Read every value below as a machine-learned estimate of what the stated method would give, not as a calculation or measurement. Some random noise has been added.

For reference, the ML-estimated HSE06 hybrid DFT binding energy (neutral defects, positive means attraction) for the Li(Ge)–Pd(i) pair in diamond-cubic Ge (Fd-3m) is 2.0 eV.
When the Cu interstitial at the junction of Ti3Cu4 and Ge (100) (remark: an idealized interface) is treated with ML-estimated r2SCAN meta-GGA, the segregation energy per dopant atom is -1.73 eV.
The predicted binding energy (positive if they attract) (between neutral defects) for the (Ta_Si–Niᵢ) defect complex in Si, using ML-estimated HSE06 hybrid DFT, is 2.2 eV.
Density functional theory with ML-estimated HSE06 hybrid DFT puts the complex binding energy (energy released on pairing) for neutral pair from neutral constituents for N on O's site next to Sn on Y's site in cubic Y2O3 (Ia-3) at 4.0 eV.
Applied to N on a host lattice site at the interface between Mo3Ga (relaxed from COD 4003990) and Si (100) (remark: an idealized interface), ML-estimated r2SCAN meta-GGA gives the interface segregation energy (lowest-energy interface site minus semiconductor bulk site) as about -2.12 eV.
Turning to Au (111) deposited over 0.42 ML of O on SnO2 (110) (remark: this method failed a lab check: a work of adhesion's change between two substrates), the ML-estimated r2SCAN+rVV10 relaxed separation work (lower of the values for leaving the impurity on the film or on the substrate) amounts to about 1.3 J/m².
Question: For a vacancy of Ti next to vanadium on Ti's site in rutile TiO2 (P42/mnm), what is the pairing energy (energy cost of separating the pair) for neutral defects in ML-estimated HSE06 hybrid DFT? Answer: about 3.3 eV.
The short answer is that the ML-estimated HSE06 hybrid DFT association energy (positive = bound) for neutral pair from neutral constituents for the palladium–niobium complex (Pd_{i}–Nb_{Si}) in diamond cubic silicon is 1.73 eV.
The interfacial segregation energy that ML-estimated r2SCAN meta-GGA assigns to a single Zr interstitial at the interface between Hf5Ge3 (Mn5Si3 type) and Si (111) (remark: an idealized interface) is -3.5 eV.
This section concerns a defect pair of the nickel interstitial and an antimony dopant on an aluminum site in θ-Al2O3 (C2/m), whose pair binding energy (neutral pair from neutral constituents, energy cost of separating the pair) in ML-estimated HSE06 hybrid DFT is about 0.9 eV.
If ML-estimated HSE06 hybrid DFT is used for the defect in silicon-I made by adding a single N interstitial to the dopant-decorated vacancy Ga3V, the resulting trapping energy (energy released when the neutral cluster binds one more neutral interstitial) is 4.2 eV.
Result for Be occupying one Si site at the buried interface of Ru-covered Si (110) (remark: an idealized interface), ML-estimated r2SCAN meta-GGA level, segregation energy per dopant atom: -2.0 eV.
The interfacial work of separation that ML-estimated r2SCAN+rVV10 assigns to an overlayer of Cu (111) on ZnTiO3 (0001) with H at 7.5 atoms per nm² at the buried interface (remark: this method failed a lab check: a work of adhesion's change between two substrates) is 1.01 J/m².
We report the ML-estimated HSE06 hybrid DFT pair binding energy for a pair of adjacent defects in ML WSe2 comprising a single Ga atom replacing W and an adsorbed Ru atom (remark: all defects neutral) as 3.7 eV.
The ML-estimated r2SCAN+rVV10 prediction for the film-substrate work of separation (including relaxation, with the impurity remaining on the surface where it is more stable) of an overlayer of CuAu (101) on Li3PO4 (110) with Al at a coverage of 0.67 ML at the buried interface (remark: this method failed a lab check: a work of adhesion's change between two substrates) is 0.42 J/m².
Property: interstitial detachment energy (cost of moving the added interstitial far from the cluster, all species neutral); system: vanadium at an interstitial site added to a monovacancy with two Ge substituted in its first shell in diamond cubic Si (Fd-3m); ML-estimated HSE06 hybrid DFT value: 3.49 eV.
[ML-estimated r2SCAN+rVV10] The work of separation after relaxation for the Au (111)/PdCoO2 (01-12) interface with 7.0 atoms/nm² of H (remark: this method has passed no lab check, and failed one on pairs that react) is 1.3 J/m².
Method: ML-estimated r2SCAN meta-GGA; property: dopant segregation energy; structure: interstitial C sitting between the Re film and the Si (110) surface (remark: an idealized interface); value: -2.2 eV.
